Throughout this document, values are a machine-learned model's estimates of what the named functional would produce, not calculations or measurements. Some random noise has been added.

For Fe(110)/Pd-ended PdCoO2(0001) (delafossite structure) with 1.2e15 atoms/cm² of F between film and substrate (remark: this method has passed no lab check, and failed one on pairs that react), the impurity-modified work of separation at the ML-predicted r2SCAN+rVV10 level of theory is 1.7 J/m².
Based on ML-predicted r2SCAN, the work of separation (relaxed, with the impurity staying on whichever surface gives the lower energy) for Pt(001)/rutile-type RuO2(100) with a sheet density of 4.8e14 Si atoms per cm² between film and substrate (remark: not checked against measurements) is estimated at 1.8 J/m2.
Result for an overlayer of In(101) on Al-ended LiAlO2(101) (γ-LiAlO2 structure) with a sheet density of 6.0e14 S atoms per cm² at the buried interface (remark: not checked against measurements), ML-predicted r2SCAN level, separation energy per unit area (after relaxation, impurity kept on the side that minimizes the energy): 1.2 J/m².
[ML-predicted r2SCAN+rVV10] The relaxed work of adhesion for the Sb(0001)/B-ended aluminium diboride-type HfB2(0001) interface with F at an areal density of 2.9 nm^-2 (remark: this method has passed no lab check, and failed one on pairs that react) is 1.0 J/m2.
According to ML-predicted r2SCAN+rVV10, the relaxed interfacial work of separation for the TiN(001)/Al2O3(0001) (corundum structure) junction incorporating 0.12 ML of Mn (remark: this method failed a lab check: a work of adhesion's change between two substrates) equals 1.2 J/m2.
For reference, the ML-predicted r2SCAN+rVV10 relaxed interfacial work of separation for a layer of Ni(111) on a substrate of HfO2(001) (baddeleyite structure) with Si at a dose of 7.6e14 cm^-2 sandwiched between them (remark: this method failed a lab check: a work of adhesion's change between two substrates) is 1.8 J/m².
For a system consisting of an overlayer of Ba(110) on Ta2C(01-11) (anti-CdI2 structure) with C at 11.5 atoms per nm² at the buried interface (remark: this method has passed no lab check, and failed one on pairs that react), the ML-predicted r2SCAN+rVV10 work of adhesion (energy per area to part the interface into relaxed surfaces, leaving the impurity where the energy is lower) is 1.9 J/m2.
When the interface between Ir(111) and In2O3(0001) (corundum structure) containing 1.4e15 F atoms per square centimetre (remark: not checked against measurements) is treated with ML-predicted r2SCAN, the relaxed separation work is about 0.9 J/m².
The table lists the ML-predicted r2SCAN relaxed separation work for an overlayer of Ir(111) on antifluorite-type Na2O(111) with an amount of Ti equivalent to 0.44 ML at the buried interface (remark: not checked against measurements) as about 1.6 J/m2.
The table lists the ML-predicted r2SCAN+rVV10 relaxed separation work (lower of the values for leaving the impurity on the film or on the substrate) for Ta(110) in contact with rock salt-type BaO(110) across an interface containing N at 13.4 atoms per nm² (remark: this method failed a lab check: a work of adhesion's change between two substrates) as 1.43 J/m2.
